Estimated by a model fitted to DFT

[surrogate r²SCAN+rVV10] Im-3m Li(100) on P63/mmc SrCuAs(10-12) (remark: this method failed a lab check: work of separation): separation work = 1.08 J m⁻²
[surrogate r²SCAN+rVV10] P63/mmc Nb4AlC3(0001) on P63/mmc Zr(10-11): separation work = 4.04 J m⁻²
[surrogate r²SCAN+rVV10] lanthanum oxysulfide (011̄1) (P3̄m1)/CaZn₂P₂ (101̄1) (P3̄m1) interface: separation work = 1.21 J m⁻²
[surrogate r²SCAN+rVV10] Pm-3m TmMg(110) on F-43m ScAuSn(110) (remark: this method failed a lab check: work of separation): separation work = 2.56 J m⁻²
[surrogate r²SCAN+rVV10] F-43m BeS(111)A on P-3m1 CaZn2As2(0001): separation work = 0.6 J m⁻²
[surrogate r²SCAN+rVV10] Pnnm FeP2(101) on Pnma SrZrO3(010): separation work = 1.79 J m⁻²
[surrogate r²SCAN+rVV10] Fm-3m Au(111) on Pm-3m LaZn(100): separation work = 2.9 J m⁻²
[surrogate r²SCAN+rVV10] P21/m TaSe3(001) on P-4m2 AlInAs2(112) [zincblende (110)] (remark: this method failed a lab check: work of separation): separation work = 0.43 J m⁻²
[surrogate r²SCAN+rVV10] Pnma Ru2Si(010) on Ia-3 Y2O3(110) (remark: this method failed a lab check: work of separation): separation work = 1.48 J m⁻²
[surrogate r²SCAN+rVV10] LaRh (010) (Cmcm)/cadmium selenide (110) (F4̄3m) interface (remark: this method failed a lab check: work of separation): separation work = 1.31 J m⁻²
[surrogate r²SCAN+rVV10] Pb(111) on ZrO2(111) (baddeleyite structure) (remark: this method failed a lab check: a work of adhesion's change between two substrates): ideal work of separation (W_sep) = 0.43 J m⁻²
[surrogate r²SCAN+rVV10] LaRh₂ (100) (Fd3̄m)/ScPd₃ (100) (Pm3̄m) interface: separation work = 3.45 J m⁻²